# Surrogate-model predictions for possibly hypothetical materials

[ML-r²SCAN] YGdPuO6 (space group P-31c, no. 163): effective mass of electrons = 13 m_0
[ML-r²SCAN] MgPd2Zn2 (space group P4/mbm): predicted energy band gap = 0.0 eV
[ML-r2SCAN+rVV10] F-43m GaN(111)A on P63/mmc MoSe2(0001) (remark: this method failed a lab check): interface separation energy = 0.6 J/m2
[ML-r2SCAN with HSE06's shift] amorphous B23.5Al20.1O38.3N18 (remark: a learned potential made the glass; this method failed a lab check): predicted E_Tauc = 5.3 eV
[ML-r2SCAN+rVV10] TlBi3Te2I6 (space group C2), (112) surface: surface energy γ = 0.2 J/m2
[ML-r²SCAN] Sb3Li in contact with a-HfSiO4 (remark: a learned potential made the glass; this method failed a lab check): gate electrode EWF = 4.0 eV
[ML-r²SCAN] LuIr in contact with a-ZrO2 (remark: a learned potential made the glass; this method failed a lab check): gate electrode EWF = 3.7 eV
[ML-r2SCAN+rVV10 with HSE06 band edges] tetragonal ScPO4(100)/orthorhombic Sr2Nb2O7(010) junction: valence band offset ΔEv (positive if lower in Sr2Nb2O7) = -0.3 eV